Crystal, Space group, Case, Theory, Remark, Result
SbSe₃Y, No. 160, I_Se, ML-r²SCAN+rVV10 with HSE06 band edges, further charges may be stable, transition level above valence band (+1/0) 1.22 eV
ClH₁₄IMn₂₀S₃, No. 2, -, ML-r²SCAN+rVV10, -, predicted band gap 0.37 eV
bilayer GeO2, -, -, ML-r²SCAN+rVV10, this method failed a lab check, work of separation 0.398 J/m²
BeTe(001) covered by Zr₂Si, -, -, ML-DFT-r2SCAN, -, interface energy 0.57 J/m²
AgHgBr3, Cc, "(010) surface, from the bulk band edges", ML-DFT-HSE06, -, ionization potential 7.12 eV
Sr4CaTi5O15, P4/mmm, -, ML-DFT-r2SCAN, -, electronic permittivity by r2SCAN 5.65
BiCo₂SnTiV, No. 115, temperature: 300, ML-DFT-r2SCAN, -, mean lattice thermal conductivity with one isotope of each element at 300 K by the Boltzmann equation in r2SCAN 13.5 W/(m K)
NbZn4Pd4Pt, I-4, (100) surface, ML-DFT-r2SCAN, -, surface energy 1.52 J/m²
Al₂As₂Sn, No. 109, (110) surface, ML-DFT-PBEsol, -, surface energy 0.68 J/m²
GdO₄Pt₂, No. 88, -, ML-DFT-r2SCAN, -, predicted band gap 0.00 eV
CuGe₃Li₃O₈, No. 57, -, ML-DFT-r2SCAN, -, static dielectric constant 10.1
cubic SrTl(110)/NaCl-type LiI(100) contact, -, -, ML-r²SCAN+rVV10 with HSE06 band edges, this method failed a lab check, electron barrier 1.65 eV
K₃Sb₄Y₃, No. 220, Kᵢ, ML-DFT-HSE06, further charges may be stable, transition level above valence band (+1/0) 1.18 eV
Tl(101̄0) contact to single-layer ZrSe₂, -, -, ML-r²SCAN+rVV10 with HSE06 band edges, this method failed a lab check, electron barrier 0.21 eV
N₄Sn₃, No. 215, (100) surface, ML-DFT-r2SCAN, -, ionization potential 5.34 eV
ZrNiAu2, Pmmn, (010) surface, ML-RPBE, -, adsorption energy of CH3 by RPBE 0.63 eV
"rhombohedral Zr₃O(0001)/antifluorite K₂Te(110) contact, fit 2", -, -, ML-r²SCAN+rVV10 with HSE06 band edges, this method failed a lab check, electron barrier 0.16 eV
BaHf0.75Ti0.25O3/SrHfTe3 on BiScO3(001), -, -, an ML model of a dielectric-dependent hybrid with spin–orbit coupling, this method failed a lab check, hole barrier from the first layer into the second -0.59 eV
BeKRhSe₃, No. 63, -, ML-DFT-r2SCAN, -, hole mass 1.06 m_e
AgGeLiMgS₄, No. 7, -, ML-r²SCAN and r²SCAN+rVV10, -, electronic permittivity 4.82
interface between crystalline Ir₃Pt and a-Al₂O₃, -, -, ML-DFT-r2SCAN, a learned potential made the glass; this method failed a lab check, effective work function 5.47 eV
C₄Hf₁₂Mg₃O₁₂Y, No. 42, -, ML-DFT-r2SCAN, -, formation energy -2.44 eV per atom
Cl₈PbSr₃, No. 5, -, ML-r²SCAN+rVV10, -, formation energy -2.53 eV per atom
"a-SiO₂/(Ga,In)O_x/a-HfO₂ (Ga:In = 75:25 in the interlayer)", -, -, ML-DFT-r2SCAN, a learned potential made the glass; this method failed a lab check; the HfO2 is largely crystalline, threshold shift 0.047 V